Estimates for ideal, clean interfaces

1. SrSi$_6$N$_8$(100) [Imm2]/dicalcium silicide (100) [Pnma] stack: ML-estimated r²SCAN+rVV10 separation work 2.07 J m-2
2. F-43m BeS(110) on R-3m LiCoO2(0001): ML-estimated r²SCAN+rVV10 separation work 0.52 J m-2
3. terbium(10-10) [P6$_3$/mmc]/diplatinum silicide (101) [I4/mmm] stack: ML-estimated r²SCAN+rVV10 separation work 3.8 J m-2
4. LaZn$_5$(0001) [P6/mmm]/disilicon dinitride oxide (100) [Cmc2$_1$] stack: ML-estimated r²SCAN+rVV10 (remark: this method failed a lab check: work of separation) separation work 2.74 J m-2
5. Pm(0001) [P6$_3$/mmc]/Bi$_3$Se$_4$(0001) [R-3m] stack: ML-estimated r²SCAN+rVV10 separation work 2.53 J m-2
6. germanium dioxide (100) [P4$_2$/mnm]/tin(IV) fluoride (001) [I4/mmm] stack: ML-estimated r²SCAN+rVV10 separation work 0.18 J m-2
7. iridium(001)/strontium orthotitanate (001) (K2NiF4 structure) interface: ML-estimated r²SCAN+rVV10 (remark: this method failed a lab check: a work of adhesion's change between two substrates) ideal work of separation (W$_{sep}$) 1.34 J m-2
8. LaMg(110) [Pm-3m]/platinum(100) [Fm-3m] stack: ML-estimated r²SCAN+rVV10 separation work 4.79 J m-2